Surrogate-model predictions

compound  functional  remark  work of separation (WoS) [J/m2]
P6222 NbSi2 (10-10)/Pm-3m TiIr3 (110) junction  ML-r²SCAN+rVV10  -  5.85
P3121 AlPO4 (10-10)/P42/mnm TiO2 (100) junction  ML-r²SCAN+rVV10  -  0.99
Pnma SrRuO3 (010)/Pm-3m Fe4N (110) junction  ML-r²SCAN+rVV10  -  4.18
Pm-3m TiRu (110)/F-43m TbNiSb (110) junction  ML-r²SCAN+rVV10  this method failed a lab check: work of separation  3.46
P63/mmc Be(0001) on P63mc PbI2(0001)  ML-r²SCAN+rVV10  this method failed a lab check: work of separation  0.18
Pm-3m ScRh3 (111)/Cmcm BaPdS2 (110) junction  ML-r²SCAN+rVV10  this method failed a lab check: work of separation  1.85
Pmmn Cu3Ge (100)/I4/mmm TaNi2 (110) junction  ML-r²SCAN+rVV10  -  3.72
Pnma Cr3C2 (100)/P-3m1 Sc2C (0001) junction  ML-r²SCAN+rVV10  -  3.48